{"formula": "chlorine nitrate", "sg": "No. 19", "xc": "ML-r2SCAN and r2SCAN+rVV10", "high-frequency dielectric constant": 3.04}
{"formula": "BaGa2C2", "sg": "No. 148", "xc": "ML-r2SCAN", "high-frequency dielectric constant": 11.7}